Please note that all values here are machine-learned estimates of the indicated method's results, not actual calculations or measurements. Some random noise has been added.

[ML-estimated r²SCAN] The solute segregation energy (energy with the dopant at its preferred interface site less that with it in the semiconductor) for the Se-on-Si substitution located at the Si(110)/Mo3Ge (A15) boundary (remark: an idealized interface) is -2.0 eV.
We consider an interstitial Fe atom in the interfacial region of C49-TiSi2/Ge(110) (remark: an idealized interface), for which the ML-estimated r²SCAN bulk-to-interface transfer energy (dopant energy at the best interface site minus that in the semiconductor) is -3.9 eV.
The ML-estimated r²SCAN value of the interfacial segregation energy for the Nb5Si3 (relaxed from COD 1528784)/Ge(001) heterointerface hosting Mg on the Ge sublattice (remark: an idealized interface) is -2.0 eV.
What does ML-estimated r²SCAN give for the dopant segregation energy (best interface site relative to the semiconductor interior, negative if the interface is preferred) of the Pd3P/SiGe(001) heterointerface hosting an extra Ti atom between lattice sites (remark: an idealized interface)? about -2.2 eV.
[ML-estimated r²SCAN] The interfacial segregation energy (energy at the preferred interface site, taking the semiconductor interior as zero) for one P atom in place of a host Si atom at the buried interface of ZrVSi-covered SiGe(001) (remark: an idealized interface) is about -1.16 eV.
Based on ML-estimated r²SCAN, the interface segregation energy (lowest-energy interface site minus semiconductor bulk site) for the NbGe2 (CrSi2 type)/Si(110) heterointerface hosting a single Zn atom replacing Si (remark: an idealized interface) is estimated at -2.40 eV.
In the ML-estimated r²SCAN description of W at an interstitial site in the interfacial region of Au2Ga (relaxed from COD 1510410)/Ge(001) (remark: an idealized interface), the segregation energy (minimum dopant energy over interface sites minus its energy within the semiconductor) is about -2.6 eV.
With ML-estimated r²SCAN, the solute segregation energy (energy with the dopant at its preferred interface site less that with it in the semiconductor) for Bi occupying one Si site at the buried interface of Pt2Si (ThH2 type)-covered SiGe(001) (remark: an idealized interface) is -0.06 eV.
ML-estimated r²SCAN puts the interface segregation energy (lowest-energy interface site minus semiconductor bulk site) for a single Fe interstitial at the interface between YGa2 and Si(001) (remark: an idealized interface) at about -2.5 eV.
